Surrogate-model predictions

Crystal; Functional; Remark; Ideal work of separation (W_sep) [J m⁻²]
lanthanum copper oxyselenide (102) (P4/nmm) covered by antimony selenide (100) (Pnma); surrogate r²SCAN+rVV10; -; 0.52
Cmcm ScGe(001) on Fm-3m RbF(100); surrogate r²SCAN+rVV10; this method failed a lab check: work of separation; 0.71
P-6m2 NbN(10-10) on Fm-3m CdF2(110); surrogate r²SCAN+rVV10; this method failed a lab check: work of separation; 1.02
P63/mmc LaSeF(0001) on Pmn21 Cu2HgSiS4(010); surrogate r²SCAN+rVV10; -; 0.42